A fitted model's guesses for known or invented materials (not first-principles results)

With ML-r²SCAN, we obtain for the Zn-Ir-Sn compound ZnIrSn2 (Cmcm) a G of 45.5 GPa.

Calculations on BaCu2Se2(101)/YBO3(100) with ML-r2SCAN+rVV10 with HSE06 band edges yield a VBM of BaCu2Se2 relative to YBO3 of 3.23 eV.

Calculations on a LaPd3/Ge(110) Schottky junction with ML-r²SCAN yield an energy per unit interface area of -0.01 J/m2.

Calculations on monolayer MoTe2 supported on graphite with ML-r2SCAN+rVV10 with HSE06 band edges (remark: this method failed a lab check) yield an n-type Schottky barrier height of 0.85 eV.

Calculations on ZnMg(TiO3)2 (R-3) with ML-r²SCAN yield a formation energy of -2.93 eV per atom.

Calculations on the (01-18) facet of Zr2TiNbN4 (zirconium titanium niobium nitride) (R-3m) with ML-r²SCAN yield a work function of 2.42 eV.

With ML-r²SCAN, we obtain for the Co-In-Sn compound Co3InSn2 (I2_13) an ω_p of 1.89 eV.

With ML-r²SCAN, we obtain for the Na2BeSiSe4(010) surface (Pc) (from the bulk band edges) an IP of 5.65 eV.

With ML-r²SCAN, we obtain for Ba4Sr3Zr4WO18 (Imm2) (remark: without LO-TO splitting) a highest optical phonon frequency at Γ of 834 cm^-1.

Calculations on the (201) facet of BaV2O6 (barium vanadium oxide) (C2/m) with ML-r2SCAN+U+rVV10 yield an IP of 7.68 eV.

Calculations on the neutral Sr vacancy (Vac_Sr) in Sr7Hf7V4N3 (strontium hafnium vanadium nitride) (P4/m) (Sr-rich) with ML-r²SCAN yield a ΔE_f of 1.32 eV.

With ML-r2SCAN with HSE06 band edges, we obtain for Fe incorporated on the Hf sublattice (Fe_Hf) in HfSiO4 (I4_1/amd) (remark: further charges may be stable) a (0/-) CTL above the VBM of 1.31 eV.

Calculations on Fe incorporated on the Li sublattice (Fe_Li) in orthorhombic LiInSe2 with ML-r2SCAN+rVV10 with HSE06 band edges (remark: further charges may be stable) yield a (+/0) CTL above the VBM of 2.08 eV.

With ML-r²SCAN, we obtain for Al23Si6RuO48 (Pm) a K_0 of 172 GPa.

With ML-r²SCAN, we obtain for the Sc4BSe3(201) surface (Cmmm) a work function of 3.39 eV.

With ML-r²SCAN, we obtain for the (110) facet of Ti2Nb2O9 (titanium niobium oxide) (P2/m) a surface energy of 0.71 J/m2.